Crystal	Symmetry	System	Theory	Remark	Result
In6S7	P21/m, No. 11	fluorine-for-sulfur substitution, at the defect's most favorable μ limit	ML-r²SCAN with HSE06 band edges	further charges may be stable	defect formation energy at mid-gap 0.58 eV
Ru2AsP3	Pm, No. 6	carbon-for-arsenic substitution, at the defect's most favorable μ limit	ML-r²SCAN with HSE06 band edges	further charges may be stable	defect formation energy at mid-gap 3.01 eV
anti-bixbyite Mg3N2	-	scandium-for-magnesium substitution, at the defect's most favorable μ limit	ML-r²SCAN with HSE06 band edges	further charges may be stable	defect formation energy at mid-gap -0.25 eV
BiNbO4	C2/c, No. 15	tungsten-for-niobium substitution	an ML model of the study of a defect (r²SCAN, against HSE06's band edges)	further charges may be stable	defect formation energy (DFE) with EF at the center of the band gap, under defect-favoring growth conditions -1.00 eV
YGa3O6	P21/m, No. 11	fluorine-for-oxygen substitution, at the defect's most favorable μ limit	ML-r²SCAN with HSE06 band edges	further charges may be stable	defect formation energy at mid-gap -0.61 eV
CsHoCdTe3	Cmcm, No. 63	strontium-for-cesium substitution, at the defect's most favorable μ limit	ML-r²SCAN+rVV10 with HSE06 band edges	further charges may be stable	defect formation energy at mid-gap 1.02 eV
Y2O2Se	P-3m1	Sm on Y's site, in the growth that favours it most	ML-r²SCAN with HSE06 band edges	further charges may be stable	defect formation energy at mid-gap 0.04 eV
YWN3	C2/c, No. 15	niobium-for-tungsten substitution	an ML model of the study of a defect (r²SCAN, against HSE06's band edges)	further charges may be stable	defect formation energy (DFE) with EF at the center of the band gap, under defect-favoring growth conditions 1.48 eV
BaB2Se4	Cc	La on Ba's site, in the growth that favours it most	ML-r²SCAN+rVV10 with HSE06 band edges	further charges may be stable	defect formation energy at mid-gap 1.35 eV
LiCl·2H2O	P21/c, No. 14	oxygen-site vacancy, at the defect's most favorable μ limit	ML-r²SCAN+rVV10 with HSE06 band edges	further charges may be stable	defect formation energy at mid-gap 1.72 eV
C4H3N5	P21/c, No. 14	hydrogen-site vacancy, at the defect's most favorable μ limit	ML-r²SCAN with HSE06 band edges	further charges may be stable	defect formation energy at mid-gap 1.62 eV
Sr2NbN3	C2/c, No. 15	lanthanum-for-strontium substitution, at the defect's most favorable μ limit	ML-r²SCAN with HSE06 band edges	further charges may be stable	defect formation energy at mid-gap -0.74 eV
AgCu2AsS4	I-42m, No. 121	magnesium-for-copper substitution, at the defect's most favorable μ limit	ML-r²SCAN with HSE06 band edges	further charges may be stable	defect formation energy at mid-gap 0.76 eV
BeSi3As2	I-4m2, No. 119	nitrogen interstitial defect	an ML model of the study of a defect (r²SCAN, against HSE06's band edges)	further charges may be stable	defect formation energy (DFE) with EF at the center of the band gap, under defect-favoring growth conditions 3.58 eV
NiGeO3	R3c, No. 161	fluorine-for-oxygen substitution, at the defect's most favorable μ limit	ML-r²SCAN with HSE06 band edges	further charges may be stable	defect formation energy at mid-gap 0.01 eV
BaAl2TeO6	Cmc21, No. 36	antisite barium on the tellurium sublattice, at the defect's most favorable μ limit	ML-r²SCAN with HSE06 band edges	further charges may be stable	defect formation energy at mid-gap 2.60 eV
Zn5OSe4	I-4m2, No. 119	antisite zinc on the selenium sublattice, at the defect's most favorable μ limit	ML-r²SCAN with HSE06 band edges	further charges may be stable	defect formation energy at mid-gap 1.43 eV
SrPbO3	P42/m	O vacancy, in the growth that favours it most	ML-r²SCAN with HSE06 band edges	further charges may be stable	defect formation energy at mid-gap -0.06 eV
Ga7AlO12	P-1, No. 2	carbon interstitial defect	an ML model of the study of a defect (r²SCAN, against HSE06's band edges)	further charges may be stable	defect formation energy (DFE) with EF at the center of the band gap, under defect-favoring growth conditions 3.60 eV
GeSb2S4	R-3m, No. 166	gadolinium-for-sulfur substitution, at the defect's most favorable μ limit	ML-r²SCAN with HSE06 band edges	further charges may be stable	defect formation energy at mid-gap 1.79 eV
Ga4GeSb2Te	I-42m, No. 121	oxygen-for-antimony substitution, at the defect's most favorable μ limit	ML-r²SCAN+rVV10 with HSE06 band edges	further charges may be stable	defect formation energy at mid-gap 2.64 eV
Pa2OC2	P1, No. 1	hydrogen interstitial defect	an ML model of the study of a defect (r²SCAN, against HSE06's band edges)	further charges may be stable	defect formation energy (DFE) with EF at the center of the band gap, under defect-favoring growth conditions 0.21 eV
In2AlP3	P3m1, No. 156	antisite aluminum on the indium sublattice, at the defect's most favorable μ limit	ML-r²SCAN+rVV10 with HSE06 band edges	further charges may be stable	defect formation energy at mid-gap -0.08 eV
Zn4Sb2Te3	P-4m2, No. 115	hydrogen interstitial defect	an ML model of the study of a defect (r²SCAN+rVV10, against HSE06's band edges)	further charges may be stable	defect formation energy (DFE) with EF at the center of the band gap, under defect-favoring growth conditions 1.55 eV
AgScO2	R-3m	Cl on O's site, in the growth that favours it most	ML-r²SCAN with HSE06 band edges	further charges may be stable	defect formation energy at mid-gap 2.74 eV
La2Si2O7	C2/m, No. 12	copper interstitial defect, at the defect's most favorable μ limit	ML-r²SCAN with HSE06 band edges	further charges may be stable	defect formation energy at mid-gap 1.90 eV
MgCd3Te4	P-43m	Au on Cd's site, in the growth that favours it most	ML-r²SCAN+rVV10 with HSE06 band edges	further charges may be stable	defect formation energy at mid-gap 0.71 eV
HgZn3Te4	Pmn21, No. 31	lithium interstitial defect, at the defect's most favorable μ limit	ML-r²SCAN+rVV10 with HSE06 band edges	further charges may be stable	defect formation energy at mid-gap 0.83 eV
NiTiO3	C2/c, No. 15	chlorine-for-oxygen substitution, at the defect's most favorable μ limit	ML-r²SCAN with HSE06 band edges	further charges may be stable	defect formation energy at mid-gap 1.37 eV
Cd2GeP4	Pnma	Si on P's site, in the growth that favours it most	ML-r²SCAN with HSE06 band edges	further charges may be stable	defect formation energy at mid-gap 0.90 eV
Sr2ZrGeO6	R-3, No. 148	copper interstitial defect	an ML model of the study of a defect (r²SCAN, against HSE06's band edges)	further charges may be stable	defect formation energy (DFE) with EF at the center of the band gap, under defect-favoring growth conditions 4.29 eV
Al3SiBC4	R3m, No. 160	antisite silicon on the boron sublattice, at the defect's most favorable μ limit	ML-r²SCAN with HSE06 band edges	further charges may be stable	defect formation energy at mid-gap 1.31 eV